Predictions of a model fitted to DFT for real and hypothetical materials.

trigonal La₂O₃ (01-11) with a NbRu (101) overlayer by ML-r²SCAN+rVV10 with HSE06 band edges (remark: this method failed a lab check) -> barrier height Φ_Bn 1.40 eV
CsVP₂S₈ [P-3] by ML-r2SCAN -> rigidity modulus 12.5 GPa
a-Se₅₆Sb₂₄Ge₁₄Si₆ by ML-r²SCAN+D3 (remark: a learned potential made the glass) -> per-atom formation energy -0.18 eV/atom
junction between Pb₀.₅Sr₀.₅HfO₃ and AgTaO₃, coherently strained to (001)-oriented LaAl₀.₅Y₀.₅O₃ by an ML model of a dielectric-dependent hybrid+SOC (remark: this method failed a lab check) -> valence band offset E_v(Sr₀.₅Pb₀.₅HfO₃) − E_v(AgTaO₃) 0.28 eV
NaTaO₃ (010)–Sb (0001) interface by ML-r²SCAN+rVV10 with HSE06 band edges -> barrier height Φ_Bn 1.43 eV
MnAg₃Zn₄ intermetallic [P4/mmm] by ML-r2SCAN -> estimated VBM–CBM gap 0.00 eV
weberite-type La₃NbO₇ [Pnma] by ML-r2SCAN -> formation energy per atom -3.57 eV/atom
Ba3MnTa2O9 [P-3m1] by ML-r²SCAN+U -> hole effective mass m_h* 3.14 m_0